Surrogate-model predictions (not first-principles results)

formula; symmetry; system; functional; result
Ba2In3; Fdd2; -; ML-r²SCAN; shear modulus G 15.1 GPa
HfCrCuSe4; No. 74; (011) surface; ML-r²SCAN; electron work function 4.82 eV